| Formula | Space group | Case | Method | Remark | Formation energy in the +1 charge state with the Fermi level at the valence band maximum [eV] |
|---|---|---|---|---|---|
| Ga4 Hg1 P4 Se1 | R3m, #160 | La_Hg defect, in the growth that favours it most | ML-r²SCAN with HSE06 band edges | further charges may be stable | 1.34 |